Rough figures, taken from calculations and perturbed at random.

The approximate HSE06+SOC result for the electron barrier from the first layer into the second of the In0.625Al0.375P/In0.5Ga0.5P interface, (001) orientation, at the in-plane lattice constant of GaAs is about 0.17 eV.
When the Al0.75Ga0.25As0.5P0.5/Al0.625Ga0.375As0.4375P0.5625 interface, (001) orientation, at the in-plane lattice constant of AlAs is treated with approximate HSE06+SOC, the electron barrier from the first layer into the second is -0.18 eV.
The table lists the approximate HSE06+SOC electron barrier from the first layer into the second for the Si0.0625Ge0.9375/Si0.5625Ge0.4375 interface, (001) orientation, at the in-plane lattice constant of Si0.0625Ge0.9375 as about -0.58 eV.
According to approximate HSE06+SOC, the electron barrier from the first layer into the second for GaAs0.625Sb0.375/In0.5625Ga0.4375As on InP(001) equals -0.75 eV.
Question: For the Si0.96875Sn0.03125/Si0.65625Ge0.34375 interface, (001) orientation, at the in-plane lattice constant of Si, what is the electron barrier from the first layer into the second in approximate HSE06+SOC? Answer: about 0.15 eV.
The approximate HSE06+SOC number for the electron barrier from the first layer into the second of the AlAs0.1875Sb0.8125/GaSb interface, (001) orientation, at the in-plane lattice constant of InAs is -0.29 eV.
As for the Ge/Si0.34375Ge0.65625 interface, (001) orientation, at the in-plane lattice constant of Si, the electron barrier from the first layer into the second with approximate HSE06+SOC comes out at about -0.2 eV.
Question: For the AlAs0.9375P0.0625/GaAs interface, (110) orientation, at the in-plane lattice constant of GaAs, what is the electron barrier from the first layer into the second in approximate HSE06+SOC? Answer: -0.05 eV.
As for InP/InAs0.3125P0.6875 on InP(001), the electron barrier from the first layer into the second with approximate HSE06+SOC comes out at -0.1 eV.
As for the AlAs0.4375P0.5625/Al0.4375Ga0.5625As interface, (001) orientation, at the in-plane lattice constant of GaAs0.8125P0.1875, the electron barrier from the first layer into the second with approximate HSE06+SOC comes out at about 0.37 eV.
With the approximate dielectric-dependent hybrid+SOC functional, the electron barrier from the first layer into the second for the BaTiO3/SrZr0.25Ti0.75O3 interface, (001) orientation, at the in-plane lattice constant of SrTiO3 (remark: this method failed a lab check: barrier for electrons) works out to 0.13 eV.
The short answer is that the approximate dielectric-dependent hybrid+SOC electron barrier from the first layer into the second for the β-AlIn0.5Ga0.5O3/β-Al0.75Ga1.25O3 interface, (001) orientation, at the in-plane lattice constant of β-Ga2O3 is 0.46 eV.
With approximate HSE06+SOC, the electron barrier from the first layer into the second for the AlAs0.1875Sb0.8125/InAs interface, (001) orientation, at the in-plane lattice constant of InAs0.875P0.125 is -1.26 eV.
